Estimates for ideal, clean interfaces

estimated r2SCAN+rVV10 predicts that PdS(001) (P42/m) covered by Hf2Si(001) (I4/mcm) (remark: this method failed a lab check: work of separation) has a work of separation of 4.25 J m⁻².
estimated r2SCAN+rVV10 predicts that LaYO3(100) (Pnma) covered by Cu(110) (Fm-3m) (remark: this method failed a lab check: work of separation) has a work of separation of 1.32 J m⁻².
estimated r2SCAN+rVV10 predicts that P63/mmc LiO(10-10) on R-3m LaCuO2(01-12) has a work of separation of 0.86 J m⁻².
estimated r2SCAN+rVV10 gives Pm-3m YZn(110) on Fm-3m Ag(100) a work of separation of 2.44 J m⁻².
estimated r2SCAN+rVV10 gives CaBr2(110) (Pnnm) covered by Al(111) (Fm-3m) (remark: this method failed a lab check: work of separation) a work of separation of 0.21 J m⁻².
estimated r2SCAN+rVV10 predicts that MgI2(0001) (P-3m1) covered by Os(0001) (P63/mmc) (remark: this method failed a lab check: work of separation) has a work of separation of 0.44 J m⁻².
estimated r2SCAN+rVV10 gives Ti2GaN(0001) (P63/mmc) covered by ZrB2(10-11) (P6/mmm) a work of separation of 4.23 J m⁻².
estimated r2SCAN+rVV10 predicts that ZrO2(001) (P42/nmc) covered by BaSnF6(10-10) (R-3) has a work of separation of 1.22 J m⁻².
estimated r2SCAN+rVV10 gives As(0001) (R-3m) covered by Al(111) (Fm-3m) a work of separation of 0.62 J m⁻².
estimated r2SCAN+rVV10 gives TlCl(110) (Pm-3m) covered by FeP2(001) (Pnnm) a work of separation of 0.91 J m⁻².
estimated r2SCAN+rVV10 predicts that GdSb(100) (Fm-3m) covered by RuO2(101) (P42/mnm) has a work of separation of 2.48 J m⁻².
estimated r2SCAN+rVV10 predicts that ZrRh3(100) (Pm-3m) covered by HoTl(100) (Pm-3m) has a work of separation of 4.51 J m⁻².
estimated r2SCAN+rVV10 gives Im-3m Li(111) on P6/mmm LaGa2(10-12) a work of separation of 1.82 J m⁻².
estimated r2SCAN+rVV10 predicts that SrGa2Te4(010) (Cccm) covered by Ag2SiS3(10-1) (P21/c) has a work of separation of 0.59 J m⁻².
estimated r2SCAN+rVV10 predicts that CaMg2Bi2(0001) (P-3m1) covered by TiSi(001) (Pnma) (remark: this method failed a lab check: work of separation) has a work of separation of 1.25 J m⁻².
estimated r2SCAN+rVV10 gives Fm-3m TaC(100) on Pm-3m TlBr(110) (remark: this method failed a lab check: work of separation) a work of separation of 0.7 J m⁻².